Estimates for ideal, clean interfaces

formula; functional; remark; W_sep [J/m²]
I4/m Zr5Te4(100) on Pa-3 PdSb2(110); estimated r2SCAN+rVV10; -; 1.33
CsCl-type TiTc(100) with a tetragonal NbAs(001) overlayer; estimated r2SCAN+rVV10; -; 4.89
cubic YbHg(100) with a cubic YB12(110) overlayer; estimated r2SCAN+rVV10; -; 3.19
cubic GaP(110) with a NaCl-type KH(100) overlayer; estimated r2SCAN+rVV10; -; 0.5
Ir(111) on a PtSi(111) (MnP type) substrate; estimated r2SCAN+rVV10; this method has passed no lab check, and failed one on pairs that react; 3.63
D03 LaMg3(110) with a cubic SrMg(110) overlayer; estimated r2SCAN+rVV10; -; 1.29
CuAu(101) on a PbWO4(101) (scheelite type) substrate; estimated r2SCAN+rVV10; this method failed a lab check: a work of adhesion's change between two substrates; 0.55
cubic Xe(110) with a cubic KCl(110) overlayer; estimated r2SCAN+rVV10; -; 0.13